ML-HSE06 predicts that Fe2CoRhO6 in P-3 has an optical index n of 2.65. ML-r2SCAN gives HfIn₆Ag in R-3m a crystallographic density D_x of 8.42 g/cm^3. ML-vdW-DF-cx predicts that HfMoO₄ in C2/m has a crystallographic density D_x of 7.98 g/cm^3. ML-HSE06 predicts that a vanadium-on-Mn antisite in RbMn₂VS₄ in P1 (remark: further charges may be stable) has an E_c − ε(0/-) of 0.36 eV. ML-r²SCAN+rVV10 predicts that C₉H₁₁MnClN₆O in P-1 has a Poisson ratio of 0.328. ML-r2SCAN predicts that SrPa₂Ge₂ in P-3m1 has an rms band velocity at the Fermi level of 2.14 ×10⁵ m/s. ML-r2SCAN gives TaCuP in P-62m (remark: probably metallic, and in good metals electrons carry most of the heat) a minimal lattice thermal conductivity (k_min) of 1.04 W m-1 K-1. ML-r2SCAN predicts that Hf10Mg2Sb3Mo3 in P4/mmm has an interband contribution to ε_2 at 2 eV of 21.2. ML-r2SCAN predicts that Y₉MnZnGe₁₆ in Amm2 has a reflection dip wavelength λ_dip of 486 nm. ML-r²SCAN+U predicts that Na₄MnO₄ in P-42₁c has a hydrostatic pressure coefficient of the energy gap of 4 meV/GPa. ML-r²SCAN+rVV10 with HSE06 band edges predicts that an As atom occupying a Se lattice site in tungsten diselenide (WSe₂) in P6₃/mmc (remark: further charges may be stable) has an E_c − ε(0/-) of 1.39 eV. ML-r2SCAN predicts that Pb₄Mn₃O₁₀ in P2₁/c has an estimated min. direct gap of 1.01 eV.